Machine-learning estimates, not calculations

With ML-predicted r²SCAN+rVV10, we obtain for Fm-3m LuN (100) with a P2$_{1}$3 RhSi (100) overlayer (remark: this method failed a lab check: work of separation) a work of separation of 2.24 J m-2.
With ML-predicted r²SCAN+rVV10, we obtain for Al$_{3}$Sc (111) in contact with Mo$_{2}$B (101) (remark: this method has passed no lab check, and failed one on pairs that react) a work of separation of 3.6 J m-2.
Calculations on I4$_{1}$/amd Mo$_{2}$N (001) with a P2$_{1}$3 PtAl (100) overlayer with ML-predicted r²SCAN+rVV10 yield a work of separation of 2.75 J m-2.
With ML-predicted r²SCAN+rVV10, we obtain for P-62m SrAs (10-10) with a Pm-3m Ni$_{3}$Si (110) overlayer (remark: this method failed a lab check: work of separation) a work of separation of 2.63 J m-2.
Calculations on P6$_{3}$/mmc Zn (0001) with a P6/mmm LaZn$_{5}$ (0001) overlayer with ML-predicted r²SCAN+rVV10 yield a work of separation of 1.97 J m-2.
Calculations on I4/m Ti4O5(100) on Im-3m Na(100) with ML-predicted r²SCAN+rVV10 yield a work of separation of 0.85 J m-2.
Calculations on I4/mmm Ba$_{2}$SnO$_{4}$ (001) with a Cmce Ga (111) overlayer with ML-predicted r²SCAN+rVV10 (remark: this method failed a lab check: work of separation) yield a work of separation of 1.12 J m-2.
Calculations on Pm-3m PrCd (111) with a P6$_{3}$/mmc Nb$_{2}$GaC (0001) overlayer with ML-predicted r²SCAN+rVV10 yield a work of separation of 2.91 J m-2.
With ML-predicted r²SCAN+rVV10, we obtain for F-43m BeTe (111)A with a Fm-3m VH$_{2}$ (111) overlayer (remark: this method failed a lab check: work of separation) a work of separation of 0.85 J m-2.
Calculations on P63/mmc TlInS2(0001) on P-3m1 MgBe2N2(0001) with ML-predicted r²SCAN+rVV10 yield a work of separation of 0.22 J m-2.
Calculations on Pnnm CaCl$_{2}$ (100) with a P-3m1 HfTe$_{2}$ (0001) overlayer with ML-predicted r²SCAN+rVV10 (remark: this method failed a lab check: work of separation) yield a work of separation of 0.15 J m-2.
Calculations on P6$_{3}$/mmc Ti$_{2}$AlC (0001) with a Pnma ZrGe (010) overlayer with ML-predicted r²SCAN+rVV10 yield a work of separation of 3.46 J m-2.
With ML-predicted r²SCAN+rVV10, we obtain for Cu (111) in contact with α-silicon nitride-structured Si$_{3}$N$_{4}$ (10−10) (remark: this method failed its lab check) a work of separation of 2.09 J m-2.
With ML-predicted r²SCAN+rVV10, we obtain for P6$_{3}$/mcm Sc$_{5}$Si$_{3}$ (10-10) with a C2/m CuAl (001) overlayer a work of separation of 3.13 J m-2.
Calculations on Nb (110) in contact with N-terminated ε-TaN-structured TaN (11−21) with ML-predicted r²SCAN+rVV10 (remark: this method has passed no lab check, and failed one on pairs that react) yield a work of separation of 3.98 J m-2.
Calculations on Zn (0001) in contact with TiSi-terminated Ti$_{5}$Si$_{3}$ (0001) with ML-predicted r²SCAN+rVV10 (remark: this method has passed no lab check, and failed one on pairs that react) yield a work of separation of 2.23 J m-2.
Calculations on I4/mmm Sr$_{3}$Ti$_{2}$O$_{7}$ (001) with a Fm-3m Ag (100) overlayer with ML-predicted r²SCAN+rVV10 (remark: this method failed a lab check: work of separation) yield a work of separation of 0.72 J m-2.
Calculations on Im-3m Ta (111) with an I4/mmm MoSi$_{2}$ (110) overlayer with ML-predicted r²SCAN+rVV10 yield a work of separation of 4.46 J m-2.
Calculations on Fm-3m SnTe (100) with a Pnma Cr$_{3}$C$_{2}$ (001) overlayer with ML-predicted r²SCAN+rVV10 (remark: this method failed a lab check: work of separation) yield a work of separation of 2.21 J m-2.
With ML-predicted r²SCAN+rVV10, we obtain for Pm-3m NiAl (111) with a P6$_{3}$/mmc ScTe (10-13) overlayer a work of separation of 2.74 J m-2.
Calculations on Be (0001) in contact with B-terminated HfB$_{2}$ (0001) with ML-predicted r²SCAN+rVV10 (remark: this method has passed no lab check, and failed one on pairs that react) yield a work of separation of 3.88 J m-2.
Calculations on C2/m TaAs$_{2}$ (10-1) with a P4/mmm NbRu (101) overlayer with ML-predicted r²SCAN+rVV10 yield a work of separation of 2.61 J m-2.
With ML-predicted r²SCAN+rVV10, we obtain for C2/c Y$_{2}$SiO$_{5}$ (20-1) with a Fm-3m HoN (100) overlayer a work of separation of 1.02 J m-2.
Calculations on P-3m1 BaMg2Sb2(0001) on P-3m1 CaZn2As2(10-11) with ML-predicted r²SCAN+rVV10 yield a work of separation of 0.79 J m-2.
Calculations on Fm-3m LaMg$_{3}$ (100) with a P6/mmm NbAu$_{2}$ (11-20) overlayer with ML-predicted r²SCAN+rVV10 yield a work of separation of 2.65 J m-2.
With ML-predicted r²SCAN+rVV10, we obtain for I4/mmm HfH$_{2}$ (101) with a Pnma Ni$_{2}$Si (100) overlayer a work of separation of 3.13 J m-2.
Calculations on R-3m RbLaO$_{2}$ (0001) with a Pmn2$_{1}$ Ag$_{3}$AsS$_{4}$ (010) overlayer with ML-predicted r²SCAN+rVV10 yield a work of separation of 0.37 J m-2.
With ML-predicted r²SCAN+rVV10, we obtain for C2/c Y$_{2}$GeO$_{5}$ (20-1) with a Cmcm TaB (001) overlayer (remark: this method failed a lab check: work of separation) a work of separation of 2.01 J m-2.
With ML-predicted r²SCAN+rVV10, we obtain for Fm-3m Au (111) with a P4/mmm BaNb$_{4}$O$_{6}$ (001) overlayer a work of separation of 1.34 J m-2.
With ML-predicted r²SCAN+rVV10, we obtain for Fd-3m LaNi$_{2}$ (100) with a P-6m2 WC (10-10) overlayer a work of separation of 3.9 J m-2.
Calculations on Pnma TiB (210) with a P6/mmm YCu$_{5}$ (11-21) overlayer with ML-predicted r²SCAN+rVV10 yield a work of separation of 3.58 J m-2.
Calculations on P-6m2 TaN (10-11) with a P-3m1 Ta$_{2}$C (01-11) overlayer with ML-predicted r²SCAN+rVV10 yield a work of separation of 3.96 J m-2.